Machine-learning estimates for materials that may not exist (not first-principles results)

* Li2YCuP2 [P3m1]: ML-DD-r²SCANH with spin-orbit coupling DD-r²SCANH direct–fundamental gap difference E_g,dir − E_g 0.94 eV
* GaB3Te6 [P21]: ML-DD-r²SCANH with spin-orbit coupling DD-r²SCANH direct–fundamental gap difference E_g,dir − E_g 0.17 eV